# Surrogate-model predictions for known or invented materials (not simulated directly)

[ML-r²SCAN] Li2BaSiO4 [Pmn21]: frequency of the highest longitudinal optical (LO) mode at the Γ point = 981 cm^-1
[ML-HSEsol] ordered SnSe0.5S0.5 [P3m1]: net spin moment = 0.000 Bohr magnetons per atom
[ML-r²SCAN] GaPtCo3 [P3112]: minimum unscreened plasma energy over polarizations = 4.09 eV
[ML-r²SCAN] NiZr3Ba [Pm-3m]: reflectance (λ = 633 nm) = 55.4 %
[ML-r²SCAN] In4CuPd3Ca2 [P-4m2]: ε_2 at 633 nm = 9.0
[ML-HSEsol] Ge4TeSe3 [Pmn21]: volume = 24.1 Å^3/atom
[ML-r²SCAN] RhPtAgO4 [Imma]: n-type DOS effective mass = 1.24 mₑ
[ML-r²SCAN] Au6Sc5Ba [C2/m]: reflectance (λ = 450 nm) = 36.7 %